Machine-learning estimates (not first-principles results)

## Ag2MgPbS4 [I-4], Ag on Mg's site
ML-DD-RSH-CAM results
remark: further charges may be stable
acceptor ionization energy (1−/0): 0.75 eV

## SrHgF4 [I4/mcm]
ML-r2SCAN results
remark: without LO-TO splitting
top zone-centre optical mode: 395 1/cm

## Co5SbO8 [C2/c]
ML-r2SCAN+U results
estimated energy band gap: 1.05 eV

## Cu2B2O5 [P-1], (10-2) face
ML-r2SCAN results
ionization potential (IP): 6.04 eV

## SiO2/HfO2 (amorphous, dipole layer: Ta oxide)
ML-r2SCAN results
remark: a learned potential made the glass; this method failed a lab check; the HfO2 is largely crystalline
ΔVth: -0.220 V

## 1L-BiOBr/1T-TaSe2 interface
ML-r2SCAN+rVV10 with HSE06 band edges results
remark: this method failed a lab check
Schottky barrier to the conduction band: 0.17 eV

## amorphous Nb48Ti46Si6 oxide
ML-r2SCAN results
remark: a learned potential made the glass
static relative permittivity εr: 24.8

## cubic Xe(110)/tetragonal CuInSe2(110)
ML-r2SCAN+rVV10 results
remark: this method failed a lab check
ideal work of separation (W_sep): 0.15 J/m^2

## Ca4Nd6Ag3Te9Pd2 [P6/mmm], (20-21) face
ML-r2SCAN results
specific surface energy: 0.65 J/m^2

## Cu(NO3)2·2H2O [P2_1/c], (100) face
ML-r2SCAN+U+rVV10 results
ionization potential (IP): 7.48 eV

## YScRu2O7 [P-31m]
ML-r2SCAN results
remark: without LO-TO splitting
top zone-centre optical mode: 699 1/cm

## rhombohedral Ba3As2O8(0001)/rhombohedral AlF3(10-11)
ML-r2SCAN+rVV10 results
remark: this method failed a lab check
ideal work of separation (W_sep): 0.21 J/m^2